Calculated results with some random noise added

| formula | symmetry | case | method | result |
|---|---|---|---|---|
| wurtzite GaN | P63mc | interstitial N | approximate DFT-HSE06 | (+1/0) level relative to the valence band maximum 2.06 eV |
| alpha-Al2O3 | R-3c | F on O's site next to F on O's site | approximate DFT-HSE06 | (0/−2) level relative to the valence band maximum 7.65 eV |